These calculated values have been blurred a little, so none is exact

1. o-hafnium(IV) oxide [Pca2$_{1}$, orthorhombic], Sc-Sc pair ($\mathrm{Sc_{Hf}}$–$\mathrm{Sc_{Hf}}$): approximate HSE06 (remark: the host may rearrange around Sc_Hf–Sc_Hf(+1); the host may rearrange around Sc_Hf(+1)) pair binding energy (Fermi level at the host's own trapped hole's level, positive = bound) 0.75 eV